ML estimates (not first-principles results):

Calculations on Co6Ni3GeP5 (P-6m2, No. 187) with ML-r²SCAN yield a mass density of 7.53 g cm⁻³. With ML-HSE06, we obtain for Y8MnCo3Te8O40 (P-1) an estimated minimum vertical gap between the valence and conduction bands of 2.79 eV. With ML-r²SCAN, we obtain for Mn4Sc5Ni2 (P2/m, No. 10) a largest sphere-integrated spin magnetisation of 3.63 Bohr magnetons. Calculations on yttrium hydroxide (P6_3/m, No. 176) with ML-r²SCAN yield a F_vib(1000 K) of -53 meV per atom. Calculations on CaAgZr2 (Pnma, No. 62) with ML-r²SCAN yield a product of resistivity and mean free path of 30.0 ×10⁻¹⁶ Ω m². Calculations on Ba3Al2InGe (Imm2, No. 44) with ML-r²SCAN yield a mass density of 4.54 g cm⁻³. Calculations on Sr3NiV2O9 (P6_3/mmc, No. 194) with ML-r²SCAN+U shifted to the HSE06 gap yield a constringence of 15.8. Calculations on Nb4InP2Bi (F222, No. 22) with ML-r²SCAN yield a lowest bulk plasmon energy of 18.8 eV. With ML-r²SCAN, we obtain for ScRhMnSn (F-43m, No. 216) a R(633 nm) of 47.4 %. Calculations on La4Hf3Au (Pmm2, No. 25) with ML-r²SCAN yield an electronic density of states N(EF) with SO coupling of 1.01 per eV per atom. With ML-r²SCAN, we obtain for GdMgGaO4 (Pnma, No. 62) an estimated band gap volume deformation potential of -4.36 eV. Calculations on Na3ScBr6 (P-31c) with ML-r²SCAN+U yield a specific heat capacity at constant volume cV (T = 298 K) of 0.407 kJ/(kg K).